Estimates, from a fitted model

Table. ML-estimated polycrystalline shear modulus [GPa].
Ba₃H₈O₇: 17
Mn₀.₂Eu₀.₈O: 55
AlSbTe₉As₆: 20
Yb2Zr2O7: 90
BaAlAu₄: 22
B₆CuLaRb₆S₂₃: 10
MgMnN₂: 120
Mg2Si0.44Sb0.44Sn0.11Bi0.01: 35
LaSmFe₂O₆: 80
Sr₄Gd₂Al₂Os₃O₁₆: 70
NiH₂: 60
S2Sn2TiZn: 35
LaNdO₃: 59
Mg₂Si₀.₃₅₂Ge₀.₀₈₈Sn₀.₅₅Bi₀.₀₁: 38
TiC0.8924N0.0776: 200
Yb0.1Y0.9B5.9: 77
Lu₂Zr₂S₂O₅: 71
Pmmn Cs₅ReN₄: 8
Rb₇Cu₂Br₃Cl₈: 6.5
Ba0.92Ni4Sb10.1Sn1.9: 42
ZrMoIn: 66
Rb₄CaSeO₆: 19
Ir0.93Co0.07: 210
Ba3In2N4: 35